Estimates, from a fitted model

The ML-estimated volume per atom V₀ associated with DyZnAl is 21 Å³. The ML-estimated band gap associated with ZnS$_{0.93}$Se$_{0.07}$ is 3.22 eV. The ML-estimated band gap associated with Hg$_{3}$LaSe$_{4}$Cl is 2.28 eV. The ML-estimated Debye temperature θ_D associated with I4/mmm SrCu2As1.7Sb0.3 is 229 K. The ML-estimated band gap associated with Pb0.92Cd0.08I2 is 1.84 eV. The ML-estimated band gap associated with Ca2TiO4 (Pbam) is 3.87 eV. The ML-estimated band gap associated with SiEu2S5 is 2.97 eV. The ML-estimated band gap associated with As$_{0.6}$In$_{1.4}$S$_{3}$ is 1.96 eV. The ML-estimated polycrystalline Young's modulus associated with Al6S16Si7 is 39.3 GPa. The ML-estimated formation enthalpy associated with KNa$_{12}$As$_{2}$P$_{3}$O$_{11}$ is -1.90 eV/atom. The ML-estimated formation enthalpy associated with YLu3PdRu3O14 is -2.28 eV/atom. The ML-estimated band gap associated with SrMgGeSe$_{4}$ is 2.56 eV.